Predictions of a model fitted to DFT for real and hypothetical materials.

O7 Se2 Sr2 [Cm, monoclinic] by ML-DFT (r2SCAN) -> size of hydrostatic d 4.96 pC/N
In1 N2 Sn1 Y4 [P-6m2, hexagonal] by ML-DFT (r2SCAN) -> absorption of a small sphere in water (700 to 1350 nm) 6.12 μm²/μm³
Mn2 O5 Th1 [Pbam, orthorhombic], T/K = 300 by ML-r2SCAN+U -> four phonon percent of heat carrying phonons scattering 3.27
Y2SiP [Cmcm] by ML-DFT (r2SCAN) -> absorption of a small sphere in water (400 to 700 nm) 12.1 μm²/μm³